{"compound": "lead sulfate", "space_group": "#62", "method": "ML-r²SCAN", "electronic dielectric permittivity εel (r2SCAN meta-GGA)": 3.41}
{"compound": "NiInIO6", "space_group": "P42nm", "method": "ML-r²SCAN", "electronic dielectric permittivity εel (r2SCAN meta-GGA)": 4.71}
{"compound": "K2CrF6", "space_group": "Fm-3m", "method": "ML-HSE", "ε∞": 2.04}
{"compound": "Al₃CrSe₆", "space_group": "#7", "method": "ML-r2SCAN+U and HSE06", "ε∞": 6.30}
{"compound": "NaIn₄Si₂Ag₃S₁₂", "space_group": "#166", "method": "ML-r²SCAN", "electronic dielectric permittivity εel (r2SCAN meta-GGA)": 6.69}
{"compound": "Sr₂MgBiSb", "space_group": "#36", "method": "ML-r2SCAN and r2SCAN+rVV10", "ε∞": 9.1}
{"compound": "Li₈HfTiSnPbO₁₂", "space_group": "#111", "method": "ML-HSE", "ε∞": 3.56}
{"compound": "Ni4Nb2O9", "space_group": "Pbcn", "method": "ML-r2SCAN+U and HSE06", "ε∞": 4.88}
{"compound": "Fr2GeCl6", "space_group": "Fm-3m", "method": "ML-r2SCAN and r2SCAN+rVV10", "ε∞": 2.91}
{"compound": "SrTm2Se4", "space_group": "Pnma", "method": "ML-r²SCAN", "electronic dielectric permittivity εel (r2SCAN meta-GGA)": 6.18}
{"compound": "germanium telluride", "space_group": "#160", "method": "ML-r²SCAN", "electronic dielectric permittivity εel (r2SCAN meta-GGA)": 31.7}
{"compound": "LaBi7Ti16O44", "space_group": "P1", "method": "ML-HSE", "ε∞": 5.40}
{"compound": "RbBa₄P₃O", "space_group": "#140", "method": "ML-HSE", "ε∞": 5.89}
{"compound": "CaHfNi₃W₂O₁₂", "space_group": "#82", "method": "ML-r2SCAN+U and HSE06", "ε∞": 4.46}
{"compound": "Cs₂PbS₃", "space_group": "#2", "method": "ML-HSE", "ε∞": 3.80}
{"compound": "Sb3TeI4Cl3", "space_group": "P3m1", "method": "ML-r²SCAN", "electronic dielectric permittivity εel (r2SCAN meta-GGA)": 6.56}